Estimates, from a fitted model

# ML-estimated heat conductivity [W m⁻¹ K⁻¹]; ML-estimated volume per atom [Å³/atom]; ML-estimated Young's modulus [gigapascals]; ML-estimated highest phonon frequency ω_max [cm⁻¹]; ML-estimated polycrystalline bulk modulus [gigapascals]
tetrachlorostannane, 1.25 31.7 11.8 400 8.1
thallic chloride, 0.77 28.7 16.0 330 12.9
cubic La0.98Nd0.02N0.94 (Fm-3m), 3.86 18.48 160 280 120
CaZnSiO4, 2.60 12.79 101 970 98
Fe0.9Ge2.1O4, 3.28 12.61 101 780 88
KNa2Al3F12 (R-3m), 3.26 12.38 80 690 58
Sm3In5O12, 5.9 13.73 172 650 162
copper antimony ditelluride, 3.47 27.3 50 170 37.7
Ag3TaS3.4Se0.6, 0.61 25.1 28.7 410 26.7
rhombohedral CrSiS3 (R-3), 2.83 19.09 63 620 42.2
Li5Ho2Bi3S10, 0.83 21.1 67 340 47.4
cubic CuCo0.32Sn1.68S4 (Fd-3m), 1.21 20.2 77 360 72
GeSbO3, 3.92 15.78 62 810 35.3
InSnTe3, 0.56 32.9 33.8 200 29.2
Ge2O7Pr2, 2.16 13.55 140 840 126
Rh2Pt3, 85 14.51 271 210 272
Ag0.2Cu0.8Br, 0.63 24.4 27.4 150 34.6
LuMn0.12Co1.88Ni, 16.3 14.40 136 290 139
SrSnP2, 2.88 26.7 59 350 49.0
Li2ZrSb4Se4S9, 0.86 24.1 37.0 410 27.6
KBSO, 1.89 20.2 23.9 1700 19.9
LaPSe2O, 1.67 23.1 52 770 44.8
Na4Nd2Si5O15, 1.76 13.36 96 1100 71
Ca0.904Ba0.1Mg0.982Fe0.011Mn0.003C2O6, 4.66 10.78 112 1500 97